# Output of a DFT surrogate for real and hypothetical materials (not calculations)

Formula, Space group, Method, Imaginary part of the dielectric function at 633 nm
Ag4As2Sn, I4/mmm, ML-r2SCAN, 19.4
rhombohedral Ir2 O1 Tb1 Tl1 Y4, "R3̄m, rhombohedral", ML-r2SCAN, 12.4
tetragonal Ge3 Rh2 Sc1, "I4/mmm, tetragonal", ML-r2SCAN, 19.3
La2Zn3F5, Ibam, ML-r2SCAN, 7.2
monoclinic Ag1 Ca1 In1 Sr1 Zn2, "Pm, monoclinic", ML-r2SCAN, 19.0
tetragonal Ag4 Ba2 Bi3 Hg1, "P4̄m2, tetragonal", ML-r2SCAN+rVV10, 14.8
monoclinic Ni2 Pd1 Zr2, "P2/m, monoclinic", ML-r2SCAN, 19.2
cubic B1 La1 Li1 Pd6, "F4̄3m, cubic", ML-r2SCAN, 21.1
orthorhombic Au20 Ca8 Co15 Fe5, "Pmmm, orthorhombic", ML-r2SCAN, 18.0
rhombohedral Ag1 Ga7 Ge2 Sr1 Zr1, "R3m, rhombohedral", ML-r2SCAN, 31.7
hexagonal Ir3 Nb1 Pd2, "P6₃/mmc, hexagonal", ML-r2SCAN, 34.7
tetragonal Cu3 Rh1 Sc4, "P4/mmm, tetragonal", ML-r2SCAN, 7.7
monoclinic Sc3 Si4 Zn2, "C2/m, monoclinic", ML-r2SCAN, 22.7
YTe2, Cmmm, ML-r2SCAN+rVV10, 3.0
hexagonal Ir2 Pd1 Zn3 Zr3, "P6̄2m, hexagonal", ML-r2SCAN, 19.9
tetragonal C1 N3 Nb8 Zn4, "P4/mmm, tetragonal", ML-r2SCAN, 25.4
tetragonal Au15 Mn5 V4, "P4̄2m, tetragonal", ML-r2SCAN, 19.1
KPtNpS3, Cmcm, ML-r2SCAN, 5.1
orthorhombic Fe2 Ir1 Ni5, "Pbam, orthorhombic", ML-r2SCAN, 36.7
orthorhombic Cu1 Ir2 Rh1 Sn3 Zr1, "Pnma, orthorhombic", ML-r2SCAN, 18.3
cubic Bi1 In1 Pt1, "F4̄3m, cubic", ML-r2SCAN+rVV10, 20.1
Zr3NiIrCuAl3, P-6, ML-r2SCAN, 26.4
SrCuIn2, I4/mmm, ML-r2SCAN, 14.3
tetragonal Ba1 Mg3 Rh4 Sn8 Sr3 Zn1, "I4mm, tetragonal", ML-r2SCAN, 12.9
monoclinic Ca1 Ir11 Tm1, "C2/m, monoclinic", ML-r2SCAN, 32.1
monoclinic Ac1 Ir2 La1 N2, "Cm, monoclinic", ML-r2SCAN, 11.1
tetragonal Ag2 Ba5 Mg4 Sr5 Y4, "I4mm, tetragonal", ML-r2SCAN, 9.6
tetragonal Ru6 Sc1 Ti1, "P4/mmm, tetragonal", ML-r2SCAN, 32.4
orthorhombic Rh3 Ru3 Ti2, "Pmmm, orthorhombic", ML-r2SCAN, 38.2
tetragonal B1 Ir2 Si2 Y2, "I4/mmm, tetragonal", ML-r2SCAN, 14.8
tetragonal Al2 Co1 Ni1, "P4/mmm, tetragonal", ML-r2SCAN, 9.4
trigonal B7 Ca1 Ru11, "P3̄, trigonal", ML-r2SCAN, 28.5